Estimated by a model fitted to DFT

{"formula": "P63/m Si3N4(10-10) on Pm-3m PbTiO3(100)", "xc": "ML-estimated r2SCAN+rVV10", "work of separation [J/m²]": 2.42}
{"formula": "P-31m Ta2N(11-2-1) on P42/mnm GeO2(100)", "xc": "ML-estimated r2SCAN+rVV10", "remark": "this method failed a lab check: work of separation", "work of separation [J/m²]": 3.33}
{"formula": "TiRe(111) (Pm-3m)/WS2(0001) (P6_3/mmc)", "xc": "ML-estimated r2SCAN+rVV10", "remark": "this method failed a lab check: work of separation", "work of separation [J/m²]": 1.55}
{"formula": "W(110) (Pm-3n)/RuIn3(101) (P4_2/mnm)", "xc": "ML-estimated r2SCAN+rVV10", "remark": "this method failed a lab check: work of separation", "work of separation [J/m²]": 4.1}
{"formula": "MoSi2(101) (I4/mmm)/WTe2(001) (Pmn2_1)", "xc": "ML-estimated r2SCAN+rVV10", "work of separation [J/m²]": 0.61}
{"formula": "Nb2AlC(0001) (P6_3/mmc)/NiSb2(010) (Pnnm)", "xc": "ML-estimated r2SCAN+rVV10", "work of separation [J/m²]": 2.99}
{"formula": "I-42m V3S(101) on P6/mmm LaZn5(11-21)", "xc": "ML-estimated r2SCAN+rVV10", "work of separation [J/m²]": 2.89}
{"formula": "NbGe2(10-10) (P6_222)/TaRuSb(110) (F-43m)", "xc": "ML-estimated r2SCAN+rVV10", "remark": "this method failed a lab check: work of separation", "work of separation [J/m²]": 2.69}
{"formula": "I4/mmm RbAgO(101) on C2/c BiO2(100)", "xc": "ML-estimated r2SCAN+rVV10", "work of separation [J/m²]": 0.86}
{"formula": "GeO2(100) (P4_2/mnm)/Ag3PO4(110) (P-43n)", "xc": "ML-estimated r2SCAN+rVV10", "work of separation [J/m²]": 0.57}
{"formula": "Au(100) (Fm-3m)/MnF2(101) (P4_2/mnm)", "xc": "ML-estimated r2SCAN+rVV10", "remark": "this method failed a lab check: work of separation", "work of separation [J/m²]": 0.57}
{"formula": "Mo3Si(100) (Pm-3n)/ZrSe3(001) (P2_1/m)", "xc": "ML-estimated r2SCAN+rVV10", "remark": "this method failed a lab check: work of separation", "work of separation [J/m²]": 2.19}